Output of a DFT surrogate for possibly hypothetical materials (not simulated directly)

With ML-r2SCAN+rVV10, we obtain for Ba$_{4}$H$_{2}$O$_{3}$ [P2$_{1}$2$_{1}$2$_{1}$] a distance to the next valence band of 0.000 eV.